Approximate values from a learned model for possibly hypothetical materials (not simulated directly):

At the ML-r2SCAN, quasi-harmonic to first order level, rhombohedral Pt<sub>7</sub>Ni<sub>7</sub>Co<sub>4</sub>ZnTa (R3m, #160) shows a mean linear thermal expansion coefficient at 300 K from r2SCAN of 10.5 10⁻⁶/K.
According to ML-r2SCAN, quasi-harmonic to first order, cubic BaIO<sub>3</sub> (Pm-3m, #221) has a mean linear thermal expansion coefficient at 300 K from r2SCAN of 19.3 10⁻⁶/K.
According to ML-r2SCAN, quasi-harmonic to first order, ZnZrO3 (Pnma) has a mean linear thermal expansion coefficient at 300 K from r2SCAN of 8.3 10⁻⁶/K.
At the ML-r2SCAN, quasi-harmonic to first order level, cubic AgLiK<sub>2</sub>F<sub>6</sub> (Fm-3m, #225) shows a mean linear thermal expansion coefficient at 300 K from r2SCAN of 32.1 10⁻⁶/K.
According to ML-r2SCAN, quasi-harmonic to first order, tetragonal Fe<sub>2</sub>AgP<sub>6</sub>Pt<sub>3</sub> (P-4m2, #115) has a mean linear thermal expansion coefficient at 300 K from r2SCAN of 7.5 10⁻⁶/K.
According to ML-DFT (r2SCAN), Y4Mg5Ag (C2/m) has a mean linear CTE at 300 K of 14.5 10⁻⁶/K.
At the ML-DFT (r2SCAN) level, orthorhombic RhHf<sub>3</sub>N (Cmcm, #63) shows a mean linear CTE at 300 K of 7.3 10⁻⁶/K.
At the ML-r2SCAN, quasi-harmonic to first order level, tetragonal Zn<sub>2</sub>InSc<sub>2</sub> (I-4m2, #119) shows a mean linear thermal expansion coefficient at 300 K from r2SCAN of 13.9 10⁻⁶/K.
According to ML-r2SCAN, quasi-harmonic to first order, rhombohedral CoTi<sub>6</sub>Pa<sub>21</sub>N<sub>29</sub> (R-3m, #166) has a mean linear thermal expansion coefficient at 300 K from r2SCAN of 7.1 10⁻⁶/K.
At the ML-r2SCAN, quasi-harmonic to first order level, monoclinic Cs<sub>2</sub>Se<sub>2</sub>O<sub>5</sub> (Cm, #8) shows a mean linear thermal expansion coefficient at 300 K from r2SCAN of 26.9 10⁻⁶/K.
At the ML-DFT (r2SCAN) level, hexagonal In<sub>3</sub>Li<sub>5</sub> (P6<sub>3</sub>/mcm, #193) shows a mean linear CTE at 300 K of 28.5 10⁻⁶/K.
At the ML-r2SCAN, quasi-harmonic to first order level, orthorhombic In<sub>4</sub>CuMo<sub>5</sub> (Pmm2, #25) shows a mean linear thermal expansion coefficient at 300 K from r2SCAN of 10.3 10⁻⁶/K.
According to ML-r2SCAN, quasi-harmonic to first order, orthorhombic K<sub>3</sub>N (Pnma, #62) has a mean linear thermal expansion coefficient at 300 K from r2SCAN of 35.3 10⁻⁶/K.
According to ML-r2SCAN, quasi-harmonic to first order, Mg4Au5Ge (P4/mmm) has a mean linear thermal expansion coefficient at 300 K from r2SCAN of 20.0 10⁻⁶/K.
At the ML-DFT (r2SCAN) level, hexagonal Y<sub>2</sub>AsO (P6<sub>3</sub>/mmc, #194) shows a mean linear CTE at 300 K of 10.9 10⁻⁶/K.
At the ML-r2SCAN, quasi-harmonic to first order level, tetragonal V<sub>3</sub>Se (P4<sub>2</sub>/n, #86) shows a mean linear thermal expansion coefficient at 300 K from r2SCAN of 10.0 10⁻⁶/K.